Estimated by a model fitted to DFT

Within estimated r2SCAN+rVV10, a film of WSi2(001) on Hf2N2S(0001) (remark: this method failed a lab check: work of separation) is found to have a work of separation of 2.2 J m⁻².

P63/mmc WS2(0001) on P-3m1 BaMg2Sb2(0001) was studied in estimated r2SCAN+rVV10, where its work of separation equals 0.4 J m⁻².

a film of ThNi2(10-11) on PtTe2(0001) was studied in estimated r2SCAN+rVV10, where its work of separation equals 1.7 J m⁻².

Within estimated r2SCAN+rVV10, a film of Ti6Ge5(010) on hexagonal GaN(10-10) (remark: this method failed a lab check: work of separation) is found to have a work of separation of 2 J m⁻².

Within estimated r2SCAN+rVV10, a film of CrO2(100) on MoSi2(001) is found to have a work of separation of 2.8 J m⁻².

Within estimated r2SCAN+rVV10, a film of MgAg(100) on TiSe(10-10) is found to have a work of separation of 1 J m⁻².

Within estimated r2SCAN+rVV10, a film of SnS2(0001) on MgCN2(01-12) is found to have a work of separation of 0.3 J m⁻².

a film of ScCl3(0001) on Sr3P2O8(0001) was studied in estimated r2SCAN+rVV10, where its work of separation equals 0.2 J m⁻².

B-terminated ReB2(0001) with an Au(001) overlayer was studied in estimated r2SCAN+rVV10 (remark: this method has passed no lab check, and failed one on pairs that react), where its work of separation equals 1.8 J m⁻².

Cmc21 K2S3(110) on P-62m CaAgAs(0001) was studied in estimated r2SCAN+rVV10, where its work of separation equals 0.8 J m⁻².

a film of YAg(110) on KMgH3(110) was studied in estimated r2SCAN+rVV10 (remark: this method failed a lab check: work of separation), where its work of separation equals 1.1 J m⁻².

a film of CoGe(100) on TeO2(100) was studied in estimated r2SCAN+rVV10 (remark: this method failed a lab check: work of separation), where its work of separation equals 1.1 J m⁻².

Within estimated r2SCAN+rVV10, a film of Sr3SiO(100) on CsAu(110) is found to have a work of separation of 0.7 J m⁻².

Within estimated r2SCAN+rVV10, a film of orthorhombic SrZrO3(001) on Cu3NbSe4(110) is found to have a work of separation of 0.9 J m⁻².

Within estimated r2SCAN+rVV10, C2/m HgCdO2(100) on Fm-3m PbTe(111) is found to have a work of separation of 0.5 J m⁻².

Cmcm Hf3AlN(001) on R-3m B13C2(01-12) was studied in estimated r2SCAN+rVV10, where its work of separation equals 4.3 J m⁻².

Within estimated r2SCAN+rVV10, P63/mcm Ta5N6(0001) on P6222 TaGe2(0001) is found to have a work of separation of 3.1 J m⁻².

Within estimated r2SCAN+rVV10, a film of Ba4Ta2O9(0001) on Ag2SO4(001) is found to have a work of separation of 0.7 J m⁻².

Within estimated r2SCAN+rVV10, a film of YPt3(100) on V3S(110) is found to have a work of separation of 3.8 J m⁻².

Within estimated r2SCAN+rVV10, a film of NiO(100) on HgCdO2(11-1) is found to have a work of separation of 1.1 J m⁻².

Within estimated r2SCAN+rVV10, a film of Mg2PN3(100) on BaNiO3(10-10) is found to have a work of separation of 1.2 J m⁻².

Within estimated r2SCAN+rVV10, a film of Ca(110) on RuB2(110) is found to have a work of separation of 2.7 J m⁻².

Within estimated r2SCAN+rVV10, I41/amd BaCu2O2(001) on I4/mmm Rb2HgO2(001) is found to have a work of separation of 1 J m⁻².

Within estimated r2SCAN+rVV10, a film of Pb(100) on Ti3AlN(100) is found to have a work of separation of 1.6 J m⁻².

Fm-3m Al(100) on Immm Nb3B4(101) was studied in estimated r2SCAN+rVV10, where its work of separation equals 3.7 J m⁻².

a film of MnPd(110) on YPO4(100) was studied in estimated r2SCAN+rVV10 (remark: this method failed a lab check: work of separation), where its work of separation equals 0.8 J m⁻².

Within estimated r2SCAN+rVV10, a film of AgLaOS(102) on NdPdBi(110) is found to have a work of separation of 1.4 J m⁻².

Within estimated r2SCAN+rVV10, a film of Ti3AlC(100) on Mo3Si(100) is found to have a work of separation of 3.9 J m⁻².

Within estimated r2SCAN+rVV10, a film of bcc W(110) on ferroelectric orthorhombic HfO2(100) (remark: this method failed a lab check: work of separation) is found to have a work of separation of 2.2 J m⁻².

a film of HfIr3(100) on TaSe3(001) was studied in estimated r2SCAN+rVV10, where its work of separation equals 2.5 J m⁻².

Within estimated r2SCAN+rVV10, a film of Ti3O(0001) on Sr2ZnN2(110) (remark: this method failed a lab check: work of separation) is found to have a work of separation of 3.4 J m⁻².

a film of Pt2Ge(10-11) on Au(100) was studied in estimated r2SCAN+rVV10, where its work of separation equals 2.5 J m⁻².